These calculated values have been blurred a little, so none is exact

4H-SiC, C_Si-F_i pair; approximate HSE06 (remark: the host may rearrange around C_Si–F_i(0); C_Si–F_i can rearrange into a lower defect); binding energy (positive if they attract) (between neutral defects): 1.14 eV
HfZrO4 (space group Pc), Ga_Hf-Ga_Hf pair, an ordered alloy; approximate HSE06 (remark: some electrons of Ga_Hf–Ga_Hf(-4) may be the host's own); -2/-4 level, VBM-referenced: 5.41 eV
bixbyite Y2O3, interstitial Au atom, q = -1; approximate HSE06; energy barrier for diffusion (excluding formation) (in all three dimensions): 1.53 eV
sinoite (Si2N2O), F on O's site next to a vacancy of N; approximate HSE06 (remark: F_O–v_N(+4) may not be converged; F_O–v_N can rearrange into a lower defect; at or just beyond a band edge in HSE06); location of ε(+4/+2) above the valence band edge: -0.12 eV
θ-Al2O3, vacant Al site and the V_O defect side by side; approximate HSE06; ε(+1/0) referenced to the valence band edge: 0.19 eV
monoclinic HfO2 (space group P21/c), C_O-Y_Hf complex; approximate HSE06; binding energy (positive if they attract) (between neutral defects): 3.29 eV
hexagonal GaN, Sn on the Ga sublattice and Al at a site normally held by Ga side by side; approximate HSE06; pair binding energy for a Fermi level at mid-gap: -0.07 eV
silicon, S_Si-S_Si pair; approximate HSE06; energy gain upon S_Si(0) + S_Si(+1) → S_Si–S_Si(+1): 2.64 eV